# Predictions of a model fitted to DFT for possibly hypothetical materials

We ran ML-r2SCAN meta-GGA on intermetallic Dy2Ta12Rh5 (R-3m, #166) and found that its −Re(ε)/Im(ε) at a wavelength of 633 nm is 0.04.